{"compound": "barium copper germanide Ba3Cu2Ge2", "space_group": "No. 8", "method": "ML-r²SCAN", "r2SCAN plasma frequency [eV]": 1.61}
{"compound": "interface between a-Zn0.6Y0.4O1.2 and GaN", "method": "ML-r2SCAN with hybrid band edges", "remark": "a learned potential made the glass; this method failed a lab check", "conduction band lineup (insulator measured from the semiconductor) [eV]": 0.13}
{"compound": "Y-Sc compound Y2Sc", "space_group": "No. 12", "method": "ML-r²SCAN", "plasma frequency ω_p [eV]": 1.97}
{"compound": "Ba2 Cu9 K9 P10 Sn4", "space_group": "No. 7", "method": "ML-r2SCAN and r2SCAN+rVV10", "ion-clamped dielectric constant": 8.4}
{"compound": "Y3Cr–a-SiO2 interface", "method": "ML-r²SCAN", "remark": "a learned potential made the glass", "unrelaxed W_sep [J/m^2]": 3.39}
{"compound": "a-Ti-Nb-Ba-Zr-O (cation ratio Ti:Nb:Ba:Zr = 38:26:23:13)", "method": "ML-r2SCAN with HSE06's shift", "remark": "a learned potential made the glass; this method failed a lab check", "predicted E_g (Tauc) [eV]": 4.38}
{"compound": "Ti3Ru–a-HfSiO4 interface", "method": "ML-r²SCAN", "remark": "a learned potential made the glass; this method failed a lab check", "effective workfunction Φ_eff [eV]": 3.96}
{"compound": "a-Hf-Ba-Ti-O (cation ratio Hf:Ba:Ti = 66:22:12)", "method": "ML-r2SCAN with HSE06's shift", "remark": "a learned potential made the glass; this method failed a lab check", "predicted E_g (Tauc) [eV]": 4.63}